Surrogate-model predictions

Calculations on substitutional Ba on the Hf site directly beside the Be_Hf substitutional defect in monoclinic HfO2 (P21/c) with ML-estimated HSE06 (remark: shallow levels aren't counted) yield a transition level below conduction band (-2/-3) of 3.02 eV.